A fitted model's guesses for materials that may not exist.

When GaAs0.75Sb0.25/AlAs on InP(001) is calculated with ML-HSE06 + spin-orbit coupling (remark: this method failed a lab check), the E<sub>v</sub>(GaAs<sub>0.75</sub>Sb<sub>0.25</sub>) - E<sub>v</sub>(AlAs) is 0.74 eV.
We ran ML-HSE06 + spin-orbit coupling on the Cd<sub>x</sub>Mg<sub>1−x</sub>Te (x = 0.9375)/Cd<sub>0.3125</sub>Mg<sub>0.6875</sub>S<sub>0.125</sub>Te<sub>0.875</sub> interface (substrate: CdTe(001)) (remark: this method failed a lab check) and found that its E<sub>v</sub>(Cd<sub>0.9375</sub>Mg<sub>0.0625</sub>Te) - E<sub>v</sub>(Cd<sub>0.3125</sub>Mg<sub>0.6875</sub>S<sub>0.125</sub>Te<sub>0.875</sub>) is 0.38 eV.
We ran ML-HSE06 + spin-orbit coupling on In0.875Al0.125As0.0625P0.9375/InP on InP(110) (remark: this method failed a lab check) and found that its E<sub>v</sub>(In<sub>0.875</sub>Al<sub>0.125</sub>As<sub>0.0625</sub>P<sub>0.9375</sub>) - E<sub>v</sub>(InP) is -0.01 eV.
When the GaP/AlAs<sub>1−x</sub>P<sub>x</sub> (x = 0.3125) interface (substrate: AlP(001)) is calculated with ML-HSE06 + spin-orbit coupling (remark: this method failed a lab check), the E<sub>v</sub>(GaP) - E<sub>v</sub>(AlAs<sub>0.6875</sub>P<sub>0.3125</sub>) is 0.11 eV.
We ran ML-HSE06 + spin-orbit coupling on the In<sub>x</sub>Ga<sub>1−x</sub>P (x = 0.5)/GaAs<sub>1−x</sub>Sb<sub>x</sub> (x = 0.1875) interface (substrate: GaAs(001)) (remark: this method failed a lab check) and found that its E<sub>v</sub>(In<sub>0.5</sub>Ga<sub>0.5</sub>P) - E<sub>v</sub>(GaAs<sub>0.8125</sub>Sb<sub>0.1875</sub>) is -0.76 eV.
When the Al<sub>0.8125</sub>Ga<sub>0.1875</sub>As<sub>0.5</sub>Sb<sub>0.5</sub>/In<sub>x</sub>Al<sub>1−x</sub>As (x = 0.4375) interface (substrate: InP(110)) is calculated with ML-HSE06 + spin-orbit coupling (remark: this method failed a lab check), the E<sub>v</sub>(Al<sub>0.8125</sub>Ga<sub>0.1875</sub>As<sub>0.5</sub>Sb<sub>0.5</sub>) - E<sub>v</sub>(In<sub>0.4375</sub>Al<sub>0.5625</sub>As) is 0.36 eV.
We ran ML-HSE06 + spin-orbit coupling on the Si/Si<sub>1−x</sub>Ge<sub>x</sub> (x = 0.125) interface (substrate: GaAs(001)) (remark: this method failed a lab check) and found that its E<sub>v</sub>(Si) - E<sub>v</sub>(Si<sub>0.875</sub>Ge<sub>0.125</sub>) is -0.06 eV.
When the In<sub>x</sub>Ga<sub>1−x</sub>As (x = 0.625)/Zn<sub>0.4375</sub>Mg<sub>0.5625</sub>S<sub>0.4375</sub>Se<sub>0.5625</sub> interface (substrate: InP(001)) is calculated with ML-HSE06 + spin-orbit coupling (remark: this method failed a lab check), the E<sub>v</sub>(In<sub>0.625</sub>Ga<sub>0.375</sub>As) - E<sub>v</sub>(Zn<sub>0.4375</sub>Mg<sub>0.5625</sub>S<sub>0.4375</sub>Se<sub>0.5625</sub>) is 1.48 eV.
When the Cd<sub>0.8125</sub>Mg<sub>0.1875</sub>S<sub>0.0625</sub>Te<sub>0.9375</sub>/Hg<sub>x</sub>Zn<sub>1−x</sub>Te (x = 0.625) interface (substrate: CdTe(001)) is calculated with ML-HSE06 + spin-orbit coupling (remark: this method failed a lab check), the E<sub>v</sub>(Cd<sub>0.8125</sub>Mg<sub>0.1875</sub>S<sub>0.0625</sub>Te<sub>0.9375</sub>) - E<sub>v</sub>(Hg<sub>0.625</sub>Zn<sub>0.375</sub>Te) is -0.50 eV.
We ran ML-HSE06 + spin-orbit coupling on the In<sub>0.3125</sub>Ga<sub>0.6875</sub>As<sub>0.375</sub>Sb<sub>0.625</sub>/GaSb interface (substrate: Al<sub>0.3125</sub>Ga<sub>0.6875</sub>Sb(001)) (remark: this method failed a lab check) and found that its E<sub>v</sub>(In<sub>0.3125</sub>Ga<sub>0.6875</sub>As<sub>0.375</sub>Sb<sub>0.625</sub>) - E<sub>v</sub>(GaSb) is -0.11 eV.
We ran ML-HSE06 + spin-orbit coupling on the AlAs<sub>1−x</sub>P<sub>x</sub> (x = 0.0625)/In<sub>x</sub>Al<sub>1−x</sub>As (x = 0.4375) interface (substrate: Al<sub>0.9375</sub>Ga<sub>0.0625</sub>As<sub>0.375</sub>P<sub>0.625</sub>(001)) (remark: this method failed a lab check) and found that its E<sub>v</sub>(AlAs<sub>0.9375</sub>P<sub>0.0625</sub>) - E<sub>v</sub>(In<sub>0.4375</sub>Al<sub>0.5625</sub>As) is -0.46 eV.
When Cd0.9375Mg0.0625S/In0.25Al0.75As0.375Sb0.625 on GaSb(001) is calculated with ML-HSE06 + spin-orbit coupling (remark: this method failed a lab check), the E<sub>v</sub>(Cd<sub>0.9375</sub>Mg<sub>0.0625</sub>S) - E<sub>v</sub>(In<sub>0.25</sub>Al<sub>0.75</sub>As<sub>0.375</sub>Sb<sub>0.625</sub>) is -1.46 eV.
When the In<sub>0.625</sub>Ga<sub>0.375</sub>As<sub>0.0625</sub>P<sub>0.9375</sub>/GaAs<sub>1−x</sub>P<sub>x</sub> (x = 0.8125) interface (substrate: AlP(001)) is calculated with ML-HSE06 + spin-orbit coupling (remark: this method failed a lab check), the E<sub>v</sub>(In<sub>0.625</sub>Ga<sub>0.375</sub>As<sub>0.0625</sub>P<sub>0.9375</sub>) - E<sub>v</sub>(GaAs<sub>0.1875</sub>P<sub>0.8125</sub>) is 0.17 eV.
When the InP<sub>1−x</sub>Sb<sub>x</sub> (x = 0.125)/In<sub>x</sub>Ga<sub>1−x</sub>As (x = 0.75) interface (substrate: InAs<sub>0.1875</sub>P<sub>0.8125</sub>(110)) is calculated with ML-HSE06 + spin-orbit coupling (remark: this method failed a lab check), the E<sub>v</sub>(InP<sub>0.875</sub>Sb<sub>0.125</sub>) - E<sub>v</sub>(In<sub>0.75</sub>Ga<sub>0.25</sub>As) is -0.16 eV.
When the In<sub>0.625</sub>Ga<sub>0.375</sub>As<sub>0.8125</sub>P<sub>0.1875</sub>/In<sub>0.25</sub>Al<sub>0.5625</sub>Ga<sub>0.1875</sub>As interface (substrate: InP(001)) is calculated with ML-HSE06 + spin-orbit coupling (remark: this method failed a lab check), the E<sub>v</sub>(In<sub>0.625</sub>Ga<sub>0.375</sub>As<sub>0.8125</sub>P<sub>0.1875</sub>) - E<sub>v</sub>(In<sub>0.25</sub>Al<sub>0.5625</sub>Ga<sub>0.1875</sub>As) is 0.16 eV.
We ran ML-HSE06 + spin-orbit coupling on In0.75Ga0.25As0.75Sb0.25/GaSb on AlSb(001) (remark: this method failed a lab check) and found that its E<sub>v</sub>(In<sub>0.75</sub>Ga<sub>0.25</sub>As<sub>0.75</sub>Sb<sub>0.25</sub>) - E<sub>v</sub>(GaSb) is -0.31 eV.